# Predictions of a model fitted to DFT for materials that may not exist (not simulated directly)

- Ag<sub>2</sub>SiO<sub>3</sub>(001) with a CdF<sub>2</sub>(110) overlayer: ML-r²SCAN+rVV10 with HSE06 band edges band offset VBM(CdF<sub>2</sub>) − VBM(Ag<sub>2</sub>SiO<sub>3</sub>) -3.18 eV